Surrogate-model predictions

We ran estimated HSE06 on interstitial silicon diffusion in CdTe (space group F-43m) (zinc-blende, charge +2) and found that its rate-limiting migration barrier is 0.78 eV. When the Li_Si-Sb_Si complex in alpha-quartz SiO2 is calculated with ML-predicted HSE06, the charge-conserving binding energy for Li_Si(-2) + Sb_Si(+1) → Li_Si–Sb_Si(-1) is 2.55 eV. We ran ML-estimated HSE06 on Ti on the Mo sublattice paired with one W atom in place of a host Mo atom at nearest-neighbour distance in bulk 2H-MoS2 (remark: shallow levels aren't counted) and found that its transition level below conduction band (0/-1) is 1.29 eV. When the Ba_Hf-Br_O complex in Hf0.5Zr0.5O2 in hafnia's polar orthorhombic form, with Hf and Zr in alternate (001) planes is calculated with surrogate HSE06, the binding energy at E_F = the host's own trapped hole's level is 0.7 eV. We ran ML-predicted HSE06 on an extra, interstitial fluorine atom beside a carbon interstitial in β-Ga2O3 (space group C2/m) (remark: shallow levels aren't counted) and found that its +2/+1 ionization level above the VBM is 0.49 eV. We ran ML-predicted HSE06 on the Y_Ca-N_i complex in CaF2 (space group Fm-3m) (remark: shallow levels aren't counted) and found that its (+2/+1) level measured from the valence band maximum is 3.1 eV. We ran ML-HSE06 on a Cr interstitial next to an extra, interstitial H atom in diamond cubic Si (space group Fd-3m) and found that its binding energy (positive if they attract) (Cr_i(+1) + H_i(0) → Cr_i–H_i(+1)) is 1.21 eV. We ran estimated HSE06 on the N vacancy beside Ga on the N site in wurtzite AlN and found that its binding energy (positive if they attract) (Ga_N(0) + v_N(+1) → Ga_N–v_N(+1)) is 1.22 eV. We ran surrogate HSE06 on vacancy-mediated S diffusion in BeO (space group P63mc) (wurtzite, on O's site, paired with a vacancy of O, charge +2) and found that its activation energy for migration is 3.4 eV. We ran ML-predicted HSE06 on Mn on Cu's site next to Re on Cu's site in Cu2O (space group Pn-3m) and found that its energy lowering upon pairing, Mn_Cu(+1) + Re_Cu(+2) → Mn_Cu–Re_Cu(+3) is -0.66 eV. We ran ML-estimated r2SCAN on interstitial silver diffusion in ZrO2 (space group P21/c) (monoclinic, charge 0) and found that its long-range migration barrier is 1.97 eV. When a nearest-neighbor pair of an extra, interstitial iron atom and a fluorine atom at an interstitial site in 4H-SiC is calculated with ML-estimated HSE06 (remark: shallow levels aren't counted), the charge transition level (+1/0) below the conduction band minimum is 2.11 eV. We ran ML-HSE06 on W migration by the vacancy mechanism in AlAs (space group F-43m) (zinc-blende, on Al's site, paired with a vacancy of Al, charge 0) and found that its migration energy is 2.39 eV. We ran ML-predicted HSE06 on a Ni_i interstitial beside a Pd_Ge substitution in diamond-cubic Ge (space group Fd-3m) and found that its binding energy with the Fermi level at the valence band's top is 0.45 eV. When C on Si's site next to interstitial Cr in β-Si3N4 is calculated with ML-predicted HSE06, the binding energy (positive if they attract) (C_Si(-1) + Cr_i(0) → C_Si–Cr_i(-1)) is 3.54 eV. We ran estimated HSE06 on a complex of a Re atom occupying an In site and a V_O vacancy in bixbyite In2O3 and found that its fixed-charge binding energy for Re_In(+1) + v_O(+1) + e⁻ → Re_In–v_O(+1) is 0.52 eV. We ran ML-predicted HSE06 on the F_O-La_Hf complex in monoclinic HfO2 and found that its reaction energy gain for F_O(+1) + La_Hf(+1) → F_O–La_Hf(+2) is 0.18 eV. We ran ML-r2SCAN on Al_i with charge +1 in LiTaO3 (space group R3c) (rhombohedral) and found that its migration enthalpy is 1.55 eV. We ran ML-estimated HSE06 on P substituting for As with one Se atom in place of a host As atom as its nearest neighbour in zinc-blende GaAs and found that its binding energy (positive if they attract) (between neutral defects) is -0.01 eV. When Mg on the Ge site beside Ga in place of one Ge atom in rutile GeO2 is calculated with ML-predicted HSE06, the energy gain upon Ga_Ge(-1) + Mg_Ge(0) → Ga_Ge–Mg_Ge(-1) is 0.34 eV. When a nearest-neighbor pair of tin in place of one aluminum atom and magnesium replacing an aluminum atom in alpha-Al2O3 (space group R-3c) is calculated with ML-predicted HSE06, the complex binding energy, Mg_Al(-1) + Sn_Al(-1) → Mg_Al–Sn_Al(-2) is -0.31 eV. When the V_B-Co_i pair in zinc-blende BAs is calculated with estimated HSE06 (remark: shallow levels aren't counted), the location of ε(+1/0) above the valence band edge is 0.02 eV. We ran ML-HSE06 on vacancy-mediated Be_Zn (V_Zn partner), q = -2 in ZnS (zinc-blende) and found that its migration enthalpy is 1.61 eV. We ran ML-HSE06 on a titanium atom occupying a gallium site next to zinc replacing a gallium atom in zinc-blende GaP (space group F-43m) and found that its binding energy of the complex formed via Ti_Ga(+1) + Zn_Ga(-1) → Ti_Ga–Zn_Ga(0) is 0.42 eV. When one Ca atom in place of a host Sc atom paired with a single Ca atom replacing Sc at nearest-neighbour distance in C-type Sc2O3 is calculated with estimated HSE06, the pair binding energy at total charge +1 is 0.82 eV. When a F interstitial beside a Hf_Sn substitution in alpha-SnO (space group P4/nmm) is calculated with surrogate HSE06, the defect-pair binding energy for Hf_Sn(0) + F_i(-1) → Hf_Sn–F_i(-1) is 0.31 eV. We ran ML-estimated HSE06 on the Mn_Sn-Ta_Sn complex in rutile SnO2 (space group P42/mnm) and found that its Fermi-level-dependent binding energy at the conduction band's bottom is 0.79 eV. We ran estimated HSE06 on the Cl_O substitutional defect and an interstitial Mn atom side by side in wurtzite ZnO (remark: shallow levels aren't counted) and found that its depth of the +3/+2 level below the CBM is 1.49 eV. We ran estimated HSE06 on a lithium atom occupying an indium site next to silicon replacing an indium atom in CuAu-I ordered InGaAs2 (space group P-4m2) (an ordered alloy) (remark: shallow levels aren't counted) and found that its transition level above valence band (0/-1) is 0 eV. We ran estimated HSE06 on the nearest-neighbour pair of substitutional Te on the N site and a single F interstitial in Si2N2O (space group Cmc21) and found that its binding energy evaluated at the valence band's top is 1.45 eV. When carbon in place of one nitrogen atom next to strontium in place of one boron atom in h-BN (space group P63/mmc) is calculated with ML-estimated HSE06, the binding energy of the complex formed via C_N(+1) + Sr_B(+1) + h⁺ → C_N–Sr_B(+3) is 2.37 eV. When migration of interstitial Te in C (space group Fd-3m) (diamond-cubic, charge +2) is calculated with ML-r2SCAN, the migration barrier is 5.92 eV.